Estimated by a model fitted to DFT

At the ML-estimated HSE06 level, migration of interstitial Ta in ZrO2 in P42/nmc (tetragonal, charge +5) shows a migration barrier of 2.61 eV.